ML-r²SCAN predicts that the (-111) face of Ni7PdSi8 (P-1) has an adsorption energy of CO by r2SCAN of -1.2 eV. an ML model of the study of adsorption in HSE06+D4 (starting from r2SCAN's structures) gives the (11-2) surface of Be2Co2Ag14Ge3 (C2/m) an adsorption energy of OH by HSE06+D4 of -0.8 eV. ML-RPBE gives the (10-2) surface of AlMo3N5 (P21) an adsorption energy of CH3 by RPBE of -0.1 eV. ML-BEEF-vdW, on RPBE's structures gives the (100) surface of Ca3Ni2Pd3 (C2/m) an adsorption energy of H by BEEF-vdW of -0.5 eV. ML-RPBE gives the (0001) face of LaSc2Co9 (R-3m) an adsorption energy of CO by RPBE of -2.0 eV. ML-RPBE gives the (100) surface of Pd2Ta2O (P4/mmm) an adsorption energy of H by RPBE of -0.5 eV. an ML model of the study of adsorption in HSE06+D4 (starting from r2SCAN's structures) gives the (001) face of Ni2FeSn3 (Cmmm) an adsorption energy of CO by HSE06+D4 of -2.0 eV. ML-RPBE gives the (010) surface of Pt5InBi (Cmcm) an adsorption energy of O by RPBE of 2.0 eV. ML-RPBE predicts that the (10-10) face of RbMg3Ga8 (P3m1) has an adsorption energy of N by RPBE of 0.1 eV. an ML model of the study of adsorption in HSE06+D4 (starting from r2SCAN's structures) gives the (211) face of MoAs2O6 (Aea2) an adsorption energy of F by HSE06+D4 of 0.6 eV. ML-r²SCAN predicts that the (010) face of Al7Ag6Sn (Cmm2) has an adsorption energy of CO by r2SCAN of -0.5 eV. ML-RPBE predicts that the (131) face of Pt5Ru (Cmmm) has an adsorption energy of OH by RPBE of 0.5 eV. ML-r²SCAN gives the (104) face of La2NbRh3As4 (P-4m2) an adsorption energy of H by r2SCAN of -0.7 eV. ML-RPBE gives the (010) face of Ga5PdBe4Zn3 (Cmmm) an adsorption energy of H by RPBE of 0.3 eV. an ML model of the study of adsorption in HSE06+D4 (starting from r2SCAN's structures) predicts that the (10-10) face of Nb3SeI7 (P63mc) has an adsorption energy of CO by HSE06+D4 of -0.7 eV. an ML model of the study of adsorption in HSE06+D4 (starting from r2SCAN+rVV10's structures) gives the (110) face of Cs6Zn3PdPt2 (C2221) an adsorption energy of CO by HSE06+D4 of -1.2 eV.